At the ML-r2SCAN+rVV10 with HSE06 band edges level, cubic potassium bromide (100)/orthorhombic SrCaSi (001) shows a barrier height for holes going from KBr to SrCaSi of -4.7 eV.

According to ML-r2SCAN+rVV10 with HSE06 band edges, rhombohedral RbLuS₂ (101̄1)/cubic beryllium selenide (110) has a barrier height for holes going from RbLuS₂ to BeSe of 0.2 eV.

At the ML-r2SCAN+rVV10 with HSE06 band edges level, rhombohedral NaInSe₂ (101̄1)/trigonal CaZn₂P₂ (0001) shows a barrier height for holes going from NaInSe₂ to CaZn₂P₂ of -1.4 eV.

According to ML-r2SCAN+rVV10 with HSE06 band edges, tetragonal lead tetrafluoride (001)/trigonal thulium oxysulfide (0001), fit 2 (remark: 4f levels left out) has a barrier height for holes going from PbF₄ to Tm₂O₂S of -3.5 eV.

At the ML-r2SCAN+rVV10 with HSE06 band edges level, Pm-3m BaZrO3(100) on I-4 Hg2GeSe4(001) shows a barrier height for holes going from BaZrO₃ to Hg₂GeSe₄ of -0.9 eV.

According to ML-r2SCAN+rVV10 with HSE06 band edges, cubic calcium pyrotantalate (110)/monoclinic indium disilicate (110) has a barrier height for holes going from Ca₂Ta₂O₇ to In₂Si₂O₇ of 2.1 eV.

At the ML-r2SCAN+rVV10 with HSE06 band edges level, cubic barium fluoride (110)/hexagonal CaIn₂P₂ (101̄0) shows a barrier height for holes going from BaF₂ to CaIn₂P₂ of -6.6 eV.

According to ML-r2SCAN+rVV10 with HSE06 band edges, C2/m Ga2O3(100) on F-43m InAs(110) has a barrier height for holes going from Ga₂O₃ to InAs of -2.7 eV.